Learned estimates of DFT results for materials that may not exist (not first-principles results)

At the ML-r2SCAN level, monoclinic B2Ge2Mo2O13 (space group P2) shows a mean linear thermal expansion at 300 K of 7.5 ppm/K. According to ML-r2SCAN+U, RbV(HPO3)2 (space group Cmc21) has a bulk modulus of 49.1 GPa. At the ML-r2SCAN+rVV10 level, bilayer NbTi2S3 (remark: this method failed a lab check) shows a work of separation of 0.460 J/m². At the ML-r2SCAN+rVV10 level, RuAl(110) on TaN-ended TaN(11−21) (ε-TaN structure) (remark: this method failed a lab check) shows a work of separation of 3.46 J/m². At the ML-r2SCAN+rVV10 level, non-crystalline Ti13.4Ta9.8Nb7.3O69.5 (remark: a learned potential made the glass) shows a formation energy of -3.08 eV/atom. According to ML-r2SCAN, orthorhombic Sr-Ca-Zr compound SrCa2Zr4 (space group Immm) has an estimated band gap of 0.00 eV. At the ML-r2SCAN level, amorphous titanium-zirconium-tungsten (37 at.% Ti, 32 at.% Zr and 31 at.% W) (remark: a learned potential made the glass; the modulus is about 15% above a fully relaxed glass's) shows a Young's modulus of 91 GPa. At the ML-HSE06 level, monoclinic Zn2TiMoN4 (zinc titanium molybdenum nitride) (space group C2) shows an electronic permittivity of 11.7. At the ML-HSE06 level, PtBiAs (space group Pca21) shows an estimated band gap of 0.00 eV. At the ML-r2SCAN+rVV10 level, a film of TbTe(100) on Cu(100) (remark: this method failed a lab check) shows a work of separation of 1.70 J/m². At the ML-r2SCAN level, trigonal Mg-Al-Zn-Pd compound MgAl12Zn15Pd6 (space group P3m1) shows a plasma frequency of 4.69 eV. At the ML-r2SCAN level, a neutral Si vacancy (VSi) in orthorhombic TiGa3Si2 (titanium gallium silicide) (space group Imm2) (Si-rich) shows a defect formation energy of 0.72 eV. According to ML-r2SCAN+rVV10, the (112) face of tetragonal Rh-Pt compound Rh5Pt3 (space group P4/mmm) has a work function of 5.33 eV. According to ML-r2SCAN, amorphous Zn76S19Hf5 oxide (remark: a learned potential made the glass) has a static dielectric constant of 11.4. At the ML-r2SCAN+D4 level, monoclinic gallium(III) telluride (space group P21/m) shows a bulk modulus of 19.6 GPa. According to an ML model of a calculation of effective masses (r2SCAN on HSE06's structure, without spin-orbit coupling), tetragonal Cd2Mg2Se3Te (space group P-4m2) has a mean hole mass of 0.74 mₑ.